Estimates from a network trained on simulations for real and hypothetical materials (not first-principles results)

According to ML-r2SCAN+rVV10, CaO(100) [Fm-3m] with a RbTbS2(10-14) [R-3m] overlayer, fit 2 has an interface dipole potential of 0.74 eV.

According to ML-r2SCAN+rVV10, Si(110) [Fd-3m] with a LaCrO3(100) [Pnma] overlayer, fit 3 has an interface dipole potential of -1.74 eV.

At the ML-r2SCAN+rVV10 level, Pa-3 MgTe2(110) on R-3m SrCN2(01-12) shows an interface dipole potential of 1.90 eV.

At the ML-r2SCAN+rVV10 level, AgInTe2(110) [I-42d] with a Sm(0001) [P63/mmc] overlayer shows an interface dipole potential of -1.06 eV.

According to ML-r2SCAN+rVV10, Ba2ZrO4(001) [I4/mmm] with a BaTiO3(010) [Amm2] overlayer has an interface dipole potential of 1.00 eV.

At the ML-r2SCAN+rVV10 level, InNbO4(110) [P2/c] with a MoO2(100) [P42/mnm] overlayer shows an interface dipole potential of 1.44 eV.

At the ML-r2SCAN+rVV10 level, Pm-3n V3Sn(100) on Fm-3m Ar(111), fit 4 shows an interface dipole potential of 0.43 eV.

According to ML-r2SCAN+rVV10, InP(111)A [F-43m] with a NbTe2(20-1) [C2/m] overlayer, fit 2 has an interface dipole potential of 0.31 eV.